These calculated values have been blurred a little, so none is exact.

The φ<sub>Bp</sub> for C49 ZrSi<sub>2</sub>(010) on tetragonal WO<sub>3</sub>(001) (remark: this method failed a lab check: a barrier's change between two metals on one substrate), according to approximate r2SCAN+rVV10 with HSE06 band edges, is about 2.80 eV.
For the (+2/+1) CTL above the VBM of a Mg–Si defect pair (Mg<sub>Sc</sub>–Si<sub>Sc</sub>) in cubic Sc<sub>2</sub>O<sub>3</sub>, approximate HSE06 yields about 0.7 eV.
The entry for Ga<sub>0.6875</sub>Al<sub>0.3125</sub>N/Ga<sub>0.375</sub>Al<sub>0.625</sub>N, (10−10) orientation, at the in-plane lattice constant of Al<sub>0.625</sub>Ga<sub>0.375</sub>N records the approximate HSE06 + SOC barrier height for electrons going from Al<sub>0.3125</sub>Ga<sub>0.6875</sub>N to Al<sub>0.625</sub>Ga<sub>0.375</sub>N as about 0.3 eV.
The binding energy E<sub>b</sub> (positive means attraction) for (N<sub>O</sub>–Ta<sub>Hf</sub>)′′′′′′ from N<sub>O</sub>′ + Ta<sub>Hf</sub>′′′′′ for a N–Ta defect pair (N<sub>O</sub>–Ta<sub>Hf</sub>) in HfO<sub>2</sub> (Pca2<sub>1</sub>, #29) (remark: some electrons of N_O–Ta_Hf(-6) may be the host's own; N_O–Ta_Hf(-6) may not be converged; some electrons of Ta_Hf(-5) may be the host's own; Ta_Hf(-5) may not be converged), according to approximate HSE06, is -0.9 eV.
For the dopant energy at the interface relative to that in bulk Si<sub>0.75</sub>Ge<sub>0.25</sub> of a substitutional B impurity (Ge or Si site) at the Si<sub>0.75</sub>Ge<sub>0.25</sub>-on-Si(001) interface (1.69×10¹⁴ cm⁻²) (remark: the alloy is an ordered stand-in), approximate r2SCAN yields about 0.0 eV.
In the approximate HSE06 + SOC description of Ga<sub>0.9375</sub>Al<sub>0.0625</sub>N/Ga<sub>0.8125</sub>In<sub>0.1875</sub>N, (0001) orientation, at the in-plane lattice constant of GaN, the barrier height for electrons going from Al<sub>0.0625</sub>Ga<sub>0.9375</sub>N to In<sub>0.1875</sub>Ga<sub>0.8125</sub>N is -0.57 eV.
For the ΔE<sub>seg</sub> (bulk Ge → interface) of Pb substituting for Ge or Si at the Ge/Si(111) heterointerface (1.95×10¹⁴ cm⁻²), approximate HSE06 yields about -0.2 eV.
When orthorhombic Ca<sub>2</sub>Ga<sub>2</sub>O<sub>5</sub>(010) deposited on orthorhombic TlF(100) is treated with approximate r2SCAN+rVV10 with HSE06 band edges, the barrier height for electrons going from TlF to Ca<sub>2</sub>Ga<sub>2</sub>O<sub>5</sub> is about 0.2 eV.
Turning to brownmillerite Ba<sub>2</sub>In<sub>2</sub>O<sub>5</sub>(100) deposited on cubic LiBr(100), the approximate r2SCAN+rVV10 with HSE06 band edges barrier height for electrons going from LiBr to Ba<sub>2</sub>In<sub>2</sub>O<sub>5</sub> amounts to -2.1 eV.
Within approximate r2SCAN, the change in ΔE<sub>v</sub> and ΔE<sub>c</sub> (Si<sub>0.75</sub>Ge<sub>0.25</sub> − Si) for a substitutional N impurity (Ge or Si site) at the Si<sub>0.75</sub>Ge<sub>0.25</sub>-on-Si(110) interface (1.19×10¹⁴ cm⁻²) (remark: another sort of site lies lower; the alloy is an ordered stand-in) comes to about 0.0 eV.
Evaluating the binding energy E<sub>b</sub> (positive means attraction) for (Al<sub>Si</sub>–O<sub>N</sub>)<sup>×</sup> from Al<sub>Si</sub>′ + O<sub>N</sub><sup>•</sup> for Al on Si's site next to O on N's site in Si2N2O (Cmc21) with approximate r2SCAN gives 1.3 eV.
